Predictions of a model fitted to DFT for materials that may not exist (not first-principles results)

We ran ML-DFT-r2SCAN on tetragonal CuCrTaO<sub>6</sub> in P4<sub>2</sub>nm and found that its Weiss temperature is -325 K.
We ran ML-r²SCAN+rVV10 on tetragonal FeAgSnSb<sub>2</sub>Se<sub>7</sub> in P4/mmm and found that its spin polarization at the Fermi level is 3 %.